Estimates from a network trained on simulations:

amorphous B55Si23Al22 oxide was studied in ML-r²SCAN (remark: a learned potential made the glass), where its static dielectric constant equals 4.1. Si(110) covered by Pt3Zn was studied in ML-r2SCAN with HSE06 band edges (remark: this method failed a lab check), where its electron barrier equals 0.7 eV. Within ML-r²SCAN, an isolated Se impurity in ruthenium in P6_3/mmc, hexagonal is found to have a heat of solution from its element of 1.9 eV. Within ML-r²SCAN, a largely disordered CrHf/a-Al2O3 stack (remark: a learned potential made the glass; this method failed a lab check) is found to have an effective work function of 3.5 eV. Within ML-r²SCAN, V64RhAl31C32 in P-6m2, hexagonal is found to have an energy of formation of -0.5 eV per atom. Within ML-HSE, Lu2Zr2O7(101) in P4_12_12, tetragonal (from the bulk band edges) is found to have an ionization potential of 7.5 eV. Within ML-r2SCAN+rVV10, hexagonal ammonium fluoride is found to have an energy of formation of -0.9 eV per atom. a-SiO2/(Ba,Ra)Ox/a-HfO2 (Ba:Ra = 75:25 in the interlayer) was studied in ML-r²SCAN (remark: a learned potential made the glass; this method failed a lab check; the HfO2 is largely crystalline), where its threshold shift equals -1.32 V. P4_2/nmc ZrO2(100) with a Fm-3m Rh(100) overlayer was studied in ML-r2SCAN+rVV10 with HSE06 band edges (remark: this method failed a lab check), where its electron barrier equals 2.3 eV. Within ML-r²SCAN, BSF in R-3m, rhombohedral (remark: without LO-TO splitting) is found to have a top optical phonon of 1215 cm⁻¹. a CuZn(110)/MgGa2O4(001) stack was studied in ML-r2SCAN+rVV10 with HSE06 band edges, where its electron barrier equals 1.7 eV. Within ML-HSE, Ca incorporated on the Hg sublattice in ordered Hg0.5Zn0.5S in P-4m2, tetragonal (remark: further charges may be stable) is found to have a transition level above valence band (+1/0) of 0.0 eV. an Ag3Nb/a-HfO2 stack was studied in ML-r²SCAN (remark: a learned potential made the glass), where its unrelaxed work of separation equals 0.7 J/m². C2/m Zn2V2O7(021) on Pm-3m CaTiO3(110), fit 2 was studied in ML-r2SCAN+rVV10 (remark: this method failed a lab check), where its work of separation equals 1.5 J/m². W7Mo5(110) in Cmmm, orthorhombic was studied in ML-r²SCAN, where its surface energy equals 3.5 J/m². TiCoZn6 in P4/mmm, tetragonal was studied in ML-r²SCAN, where its bulk modulus equals 114 GPa.